Ra2Sr4Mg3C9O27 (space group P31c) was studied in ML-r²SCAN, where its mean lattice thermal conductivity with one isotope of each element at 300 K by the Boltzmann equation in r2SCAN equals 1.26 W/(m K).
ScRu on an O-terminated diamond(001) substrate was studied in ML-r²SCAN, where its interface energy equals -5.93 J/m².
PdGe on AlGaN2(000-1) was studied in ML-r²SCAN, where its interface energy equals 2.02 J/m².
Within ML-r²SCAN+rVV10 with HSE06 band edges, Fm-3m Rb2S(110) deposited on P4_12_12 SiO2(101), coincidence cell 3 is found to have a valence offset (film less substrate) of 3.86 eV.
Ti and V on each other's sites in Ta5Ti14Nb4V8 (space group Pmmn) (charge: 0) was studied in ML-r²SCAN, where its energy to exchange two nearby atoms equals -0.12 eV.
Within ML-r²SCAN+rVV10 with HSE06 band edges, Pnma BaSi2O5(100) deposited on P4_2/nmc ZrO2(001) is found to have a valence offset (film less substrate) of 1.91 eV.
SrYRhGa2 (space group I-4m2) was studied in ML-r²SCAN, where its plasma frequency equals 3.61 eV.
Be2V2Zn (space group I4/mmm) was studied in ML-r²SCAN, where its formation energy equals -0.09 eV/atom.
a-Si–Al–Ta–O (22.8 at.% Si, 7.8 at.% Al, 3.4 at.% Ta and 65.9 at.% O) was studied in an ML model of a learned potential, where its density equals 2.78 g/cm³.
Within ML-r²SCAN with HSE06 band edges, Zr3Ga2 on a ZnO(000-1) substrate (remark: this method failed a lab check) is found to have an electron barrier of 0.00 eV.
a-AgGeSeS (atomic ratio Ag:Ge:Se:S = 3:5:79:13) was studied in ML-r²SCAN+rVV10 (remark: a learned potential made the glass), where its Young's modulus equals 13.4 GPa.
BaAg2SiSe4 (space group P2_1) was studied in ML-r²SCAN+rVV10, where its electron effective mass equals 0.248 m_e.
The point defect O_P in chalcopyrite BeGeP2 was studied in ML-r²SCAN with HSE06 band edges (remark: further charges may be stable), where its transition level above valence band (0/-1) equals 1.05 eV.
Within ML-r²SCAN, the (01-1) surface of YInWO6 (space group P-1) (from the bulk band edges) is found to have an ionization potential of 7.49 eV.
Within ML-r²SCAN+rVV10, Cu(111) on Mo-ended SrMoO3(001) (cubic perovskite structure) (remark: this method failed a lab check) is found to have a work of separation of 1.69 J/m².
Within ML-r²SCAN, the (110) surface of silver sulphide (space group Pnma) is found to have an ionization potential of 5.51 eV.
Within ML-r²SCAN+D3, amorphous Si48Te42S10 (remark: a learned potential made the glass) is found to have a formation energy of -0.06 eV/atom.
The neutral point defect V_O in Sr5Fe5O14 (space group C2/m) (O-rich) was studied in ML-r²SCAN, where its formation energy equals 0.89 eV.
amorphous Te47Ga23S30 was studied in ML-r²SCAN+D3 (remark: a learned potential made the glass), where its formation energy equals -0.28 eV/atom.
Ac3FeO6 (space group Cmc2_1) was studied in ML-r²SCAN+U, with HSE06's ε∞, where its static dielectric constant equals 16.0.
Y4ZrZn5 (space group I-43m) was studied in ML-r²SCAN, where its plasma frequency equals 2.63 eV.
ZnGaSbTe (space group R3m) was studied in ML-r²SCAN, where its electronic permittivity by r2SCAN equals 11.2.
Within ML-HSE, the point defect Si_C in Lu3YC3 (space group R3c) (remark: further charges may be stable) is found to have a transition level above valence band (0/-1) of 1.11 eV.
NiCoMnPd4B7N7Se2S6Cl6 (space group P3) was studied in ML-HSE, where its predicted band gap equals 1.23 eV.
SrSnO3/Ba0.5Sr0.5Zr0.75Sn0.25O3 on SrSnO3(001) was studied in an ML model of a dielectric-dependent hybrid+SOC (remark: this method failed a lab check), where its electron barrier from the first layer into the second equals 1.93 eV.
Within ML-HSE, the (10-10) surface of BaAgP (space group P6_3/mmc) (from the bulk band edges) is found to have an ionization potential of 3.15 eV.
Within ML-r²SCAN+rVV10, Pm-3m NiAl(110) deposited on I4_1/a BaAu2O4(112) (remark: this method failed a lab check) is found to have a work of separation of 4.00 J/m².
Within ML-r²SCAN+rVV10 with HSE06 band edges, the As(01-12)/MoSi2N4 monolayer junction (remark: this method failed a lab check) is found to have an electron barrier of 0.78 eV.
CdTe/Cd0.6875Zn0.3125Te, coherently strained to (110)-oriented CdTe was studied in ML-HSE06+SOC (remark: this method failed a lab check), where its electron barrier from the first layer into the second equals 0.00 eV.
CuO2 (space group I4/m) was studied in ML-HSE, where its predicted band gap equals 1.38 eV.
Within ML-r²SCAN, LiIr2Si2 (space group I4/mmm) is found to have a predicted band gap of 0.00 eV.
ScPd2Ga on an α-Ga2O3(0001) substrate was studied in ML-r²SCAN, where its interface energy equals -1.55 J/m².